Surrogate-model predictions for possibly hypothetical materials

With ML-HSE, we obtain for RaMn$_2$Sb$_2$ [No. 86] an estimated bandgap of 1.00 eV.